Estimates, from a fitted model

# ML-estimated average volume per atom [Å^3]; ML-estimated Debye temperature [K]; ML-estimated thermal conductivity [W/(m K)]; ML-estimated enthalpy of formation from the elements [eV per atom]
SrHgSnSe$_4$ = 29.0, 171, 0.52, -0.90
TmGe2Au2 = 18.98, 204, 19.5, -0.48
LuVPb$_2$O$_6$ [Pc] = 15.50, 247, 1.34, -2.35
NaGa3S5 = 22.3, 264, 2.08, -1.05
Rb$_{1.8}$Cs$_{0.2}$TiCu$_2$S$_4$ = 23.2, 258, 1.19, -1.19
Ir$_3$Se$_2$O$_2$F$_4$ = 14.64, 227, 3.81, -1.11
Co$_{0.28}$Ni$_{2.72}$S$_2$Sn$_2$ = 16.06, 292, 11.7, -0.42
Pd2H2TeO5F2 = 12.19, 266, 2.60, -1.10
CaSi$_2$O$_6$ [C2/c] = 11.47, 626, 4.61, -3.09
FeH$_4$SNO$_5$ = 9.46, 396, 1.65, -1.09
K2AsCu = 28.0, 198, 1.55, -0.41
Tb$_2$Mn$_3$As$_4$S$_{12}$ = 21.3, 260, 1.00, -0.92
Tl$_3$Sb$_2$I$_9$ = 40.9, 106, 0.336, -0.45
EuSnNi$_2$ = 18.58, 217, 11.8, -0.44
ZnGa$_2$Sb$_2$H$_2$O$_{10}$ = 10.24, 500, 4.15, -1.77
Cs4KMn2Ga2F15 = 17.01, 285, 1.20, -3.06
NbFe$_2$H$_2$CO$_7$ = 10.52, 427, 1.85, -1.76
Co21B6Bi2 = 10.58, 372, 7.5, -0.11
Sc$_5$Ti$_2$Te$_2$ = 21.9, 310, 2.64, -0.72
ordered K$_{0.5}$Rb$_{0.5}$F [C2/c] = 20.7, 270, 2.07, -2.91
Pr$_2$Ti$_2$P$_4$NO$_{17}$ = 13.27, 454, 2.26, -2.90
RbCeMo$_2$O$_8$ = 16.09, 287, 1.96, -2.57
La3Cl = 31.7, 171, 10.1, -1.01
NaPrO$_2$ = 15.32, 390, 3.08, -2.94